# Values estimated by a neural network for materials that may not exist (not simulated directly)

When Cu$_{4}$HfTe$_{4}$ in P$\bar{4}$3m is calculated with ML-DFT-HSE06, the predicted band gap is 2.0 eV.

When MgAlGa$_{4}$AgTe$_{5}$ in Cm is calculated with ML-r²SCAN+rVV10 (remark: without LO-TO splitting), the highest zone-center phonon is 349 cm-1.

When potassium hydrogen cyanamide in P2$_{1}$2$_{1}$2$_{1}$ is calculated with ML-r²SCAN+rVV10, the electron effective mass is 0.7 m_e.

We ran ML-DFT-r2SCAN on Zr5Pb3 on BeTe(001) and found that its interface energy is 0.2 J/m².